Approximate values: calculated results with some random noise added.

For a system consisting of the C dopant in a void of the amorphous Ti$_{0.33}$Si$_{0.67}$ contact layer on Si (sample 4, site 1, no neighboring atoms), the approximate r2SCAN (VASP, relaxed) segregation energy with respect to a bulk site is 0.7 eV.
At the approximate r2SCAN (VASP, relaxed, force limit: 0.02, k points: 4) level, the segregation energy with respect to a bulk site for sample 1 of the junction between amorphous Ti$_{0.50}$Si$_{0.50}$ and the underlying Si with one S atom in an interstice of the film (site 2, coordination shell of 1 Ti and 4 Si) is about -2.31 eV.
At the approximate r2SCAN+rVV10 with HSE06 band edges level, the n-type SBH for Pm-3m YPt3(110) on P42/mnm MnF2(100) (remark: this method failed a lab check: a barrier's change between two metals on one substrate) is 2.67 eV.
Method: approximate r²SCAN; property: dopant energy on the Ga sublattice deep inside In$_{0.25}$Ga$_{0.75}$As, relative to the primary interface site; structure: substitutional Ge on the Ga or In site at the In$_{0.25}$Ga$_{0.75}$As/GaAs(001) heterointerface (1.56×10¹⁴ cm⁻²); value: about 0.02 eV.
According to approximate r2SCAN (VASP, relaxed), the segregation energy with respect to a bulk site for B_Si at the a-Ti$_{0.50}$Si$_{0.50}$/Si contact (plane 4, site 1, 4 Si neighbours, sample 26) equals about -0.65 eV.
For substitutional S on the As or P site at the In$_{0.5}$Ga$_{0.5}$P/GaAs(001) heterointerface (1.56×10¹⁴ cm⁻²), the segregation energy from bulk In$_{0.5}$Ga$_{0.5}$P expected from approximate r²SCAN is 0.03 eV.
The approximate HSE value of the association energy for neutral defects (isolated defects minus complex) for a nearest-neighbor Ta$_\text{Hf}$–Zr$_\text{Hf}$ pair in o-HfO$_2$ (Pca2$_1$, #29) is about 0.39 eV.
Going by approximate r2SCAN with HSE06 band edges, the n-type SBH for TiIr on a 4H-SiC(0001) substrate (remark: this method failed its lab check) should be 1.0 eV.
The conduction band step from Hg$_{0.0625}$Zn$_{0.9375}$S$_{0.875}$Se$_{0.125}$ to Hg$_{0.125}$Zn$_{0.875}$S for Hg0.0625Zn0.9375S0.875Se0.125/Hg0.125Zn0.875S on ZnS(001), according to approximate HSE06+SOC, is 0.17 eV.
Question: For the InSe/PbI$_2$ vdW heterojunction, what is the conduction band step from PbI$_2$ to InSe in approximate r2SCAN+rVV10 with HSE06 band edges? Answer: about 0.03 eV.
For SmSI(0001) on a Ca$_3$Ti$_2$O$_7$(100) substrate (remark: 4f levels left out), approximate r2SCAN+rVV10 with HSE06 band edges gives the valence band step from Ca$_3$Ti$_2$O$_7$ to SmSI as about -1.12 eV.
